## largely disordered ZrSr on amorphous Al2O3
ML-r2SCAN meta-GGA results
remark: a learned potential made the glass
unrelaxed work of adhesion: 3.46 J/m2

## Y3Ni on amorphous ZrO2
ML-r2SCAN meta-GGA results
remark: a learned potential made the glass
unrelaxed work of adhesion: 4.44 J/m2

## Tc3W on amorphous Al2O3
ML-r2SCAN meta-GGA results
remark: a learned potential made the glass
unrelaxed work of adhesion: 2.22 J/m2

## crystalline NiW on amorphous HfO2 with 7 O/nm² between them
ML-r2SCAN meta-GGA results
remark: a learned potential made the glass
unrelaxed work of adhesion: 2.53 J/m2

## Fe3Al/SiO2 stack
ML-r2SCAN meta-GGA results
remark: a learned potential made the glass
unrelaxed work of adhesion: 1.14 J/m2

## CaAg on amorphous Al2O3
ML-r2SCAN meta-GGA results
remark: a learned potential made the glass
unrelaxed work of adhesion: 2.25 J/m2

## SrTi on amorphous HfSiO4
ML-r2SCAN meta-GGA results
remark: a learned potential made the glass
unrelaxed work of adhesion: 2.65 J/m2

## Cd3Nb/Al2O3 stack
ML-r2SCAN meta-GGA results
remark: a learned potential made the glass
unrelaxed work of adhesion: 0.63 J/m2

## Bi3Co/Al2O3 stack, interfacial oxygen 4.5 nm⁻²
ML-r2SCAN meta-GGA results
remark: a learned potential made the glass
unrelaxed work of adhesion: 1.59 J/m2

## Zr3In/HfO2 stack
ML-r2SCAN meta-GGA results
remark: a learned potential made the glass
unrelaxed work of adhesion: 2.84 J/m2

## largely disordered SrZr/HfSiO4 stack
ML-r2SCAN meta-GGA results
remark: a learned potential made the glass
unrelaxed work of adhesion: 3.07 J/m2

## largely disordered Pd3Zr/HfO2 stack
ML-r2SCAN meta-GGA results
remark: a learned potential made the glass
unrelaxed work of adhesion: 3.12 J/m2